amorphous La74Zn10Ga9B7 oxide was studied in ML-r²SCAN+rVV10 (remark: a learned potential made the glass), where its volumetric mass density equals 6.00 g/cc.